Estimates, from a fitted model

For each compound: ML-estimated a lattice parameter [Å]; ML-estimated linear thermal expansion coefficient [10⁻⁶ K⁻¹]; ML-estimated Debye θ [kelvins]; ML-estimated tensile modulus [gigapascals]; ML-estimated melting temperature [K]
SrFe4P12 (Im-3): 7.87 9.1 650 260 1500
Zn0.07Mg0.93O (P63mc): 3.296 11.2 870 280 2400
KMnH3C3O6 (P6322): 8.51 17.3 330 39 710
Mg3Ga2Ge3O12 (Ia-3d): 11.34 7.1 590 200 1800
Heusler GaHfPd2: 6.37 14.2 190 76 1600
GdBi2HO4 (P4/mmm): 4.501 13.8 240 79 1300
ErNi9Si4 (I4/mcm): 7.76 11.9 420 200 1600
Ta2NiC (P63/mmc): 3.222 7.2 350 270 2300
Hf0.8Pt0.2NCl0.7 (R-3m): 4.146 10.2 270 110 1700
Li5Ca6Mn (P63/mcm): 7.98 26.2 250 19 710
TmAl2Rh5 (I4/mmm): 4.097 10.6 370 230 2000
Rb6TaAs3S (P213): 10.85 31.5 140 19 1000
TbTi2Pd5 (I4/mmm): 4.560 13.0 260 130 1700
LiYbSn (P-6m2): 4.852 19.7 220 61 1200
K2Sn(NH2)6 (P-3): 7.93 25.1 330 32 610
Eu13Ge22Au50 (Im-3): 6.92 17.2 150 59 1100
TlH4NBr4 (I41/a): 9.43 36.2 130 12 410
Eu0.1GdCr0.9O4 (I41/amd): 7.62 6.4 390 120 1800
Fe0.823Co0.2Sb (P63/mmc): 5.074 14.3 310 150 1200
Y2Ti3Si4 (P41212): 6.73 10.4 510 190 2100
NMn2Ge (Fm-3m): 3.868 15.0 420 180 1300
DyBaGe (P-62m): 5.196 12.8 210 64 1600
P2PdPt (P63/mmc): 4.115 9.4 270 140 1200
HfMn2Se6 (P-3m1): 3.940 12.5 210 54 1300
V4Zn2O (Fd-3m): 10.56 10.4 430 210 1600
Tb6Mg(GeSe7)2 (P63): 10.05 11.7 240 72 1400
PrCo6Sb4 (P-6m2): 7.40 12.7 330 170 1500
Cd12Si17(B4O29)2 (P-4): 9.00 7.0 530 150 1600
YbZnGe (P63mc): 4.279 16.2 250 90 1300
La4GaSbS9 (P41212): 10.31 12.4 270 68 1500
Y0.04Ca0.96CuMn (P-62m): 7.16 18.9 270 62 990
K4CdAs1.6P0.4 (R-3m): 5.869 29.8 180 20 970